# ML estimates for known or invented materials (not first-principles results)

ML-r²SCAN+rVV10 with HSE06 band edges gives the GeSe(100) (Pnma)/CsBr(110) (Pm-3m) heterojunction a valence band lineup (film measured from the substrate) of 1.63 eV.